Values estimated by a neural network for possibly hypothetical materials:

compound & symmetry & case & theory & formation energy E$_f$ [eV] \\
\hline
SrCuPuSe3 & C2/c & neutral Se vacancy, Se-rich & ML-r2SCAN+rVV10 & 3.67 \\
BiPtZr & I4/mmm & neutral Bi vacancy, at the Bi-rich extreme & ML-DFT (r2SCAN) & 1.43 \\